Estimates, from a fitted model

Columns: ML-estimated maximum zone-centre phonon frequency [cm⁻¹]; ML-estimated formation enthalpy [eV/atom]; ML-estimated shear modulus [GPa]; ML-estimated melting temperature [K]
InSb₃O₉: 853 -1.64 90 1641
MgCd₂P₂: 282 -0.43 30 1227
GeSnO₃: 720 -1.74 31 1145
EuGa₀.₀₈In₁.₉₂P₂: 290 -0.78 34 1349
Co₁.₁₅Ir₀.₁Ge: 330 -0.23 80 1282
Sc₅As₃: 305 -1.27 56 2277
MgK₄P₂: 406 -0.53 8 993
Sr2Cu(FS)2: 376 -2.59 34 1354